At the ML-r2SCAN+U level, SrFeSe2 (C2/m, #12) (temp. 300 K) shows a κ_lat without phonon-isotope scattering of 1.98 W/mK.
At the ML-r2SCAN+rVV10 level, Na5TmSe4 (Pbca, #61) (temperature: 300) shows a Tr(κL)/3 of the isotopically pure material at 300 K (BTE, r2SCAN functional) of 1.04 W/mK.
According to ML-r2SCAN+rVV10, LiCuSe2 (Pnnm, #58) has a Tr(κL)/3 of the isotopically pure material at 300 K (BTE, r2SCAN functional) of 3.6 W/mK.
At the ML-r2SCAN level, Sr2In2BiB2O6F7 (P-1) (at 300 K) shows a κ_lat without phonon-isotope scattering of 1.26 W/mK.
At the ML-r2SCAN level, CaSe (I4/mmm) (temperature: 300) shows a Tr(κL)/3 of the isotopically pure material at 300 K (BTE, r2SCAN functional) of 12.5 W/mK.
According to ML-r2SCAN, Zn2TaN3 (Cmc2_1, #36) (temp. 300 K) has a κ_lat without phonon-isotope scattering of 24.3 W/mK.
According to ML-r2SCAN+rVV10, LaGd2BrCl2O3 (P-1, #2) (temp. 300 K) has a κ_lat without phonon-isotope scattering of 2.67 W/mK.
At the ML-r2SCAN+U+rVV10 level, Ag3MoCl6 (P-31c, #163) (temp. 300 K) shows a κ_lat without phonon-isotope scattering of 0.40 W/mK.
At the ML-r2SCAN+rVV10 level, KZnAl2P3 (Ama2, #40) shows a Tr(κL)/3 of the isotopically pure material at 300 K (BTE, r2SCAN functional) of 2.64 W/mK.
According to ML-r2SCAN, Na6ScNb3Si6O24 (P1, #1) (temp. 300 K) has a κ_lat without phonon-isotope scattering of 1.82 W/mK.
At the ML-r2SCAN level, Ba6HfO8 (Fm-3m) (at 300 K) shows a κ_lat without phonon-isotope scattering of 1.79 W/mK.
At the ML-r2SCAN level, La2Se2O (C2/m, #12) shows a Tr(κL)/3 of the isotopically pure material at 300 K (BTE, r2SCAN functional) of 2.62 W/mK.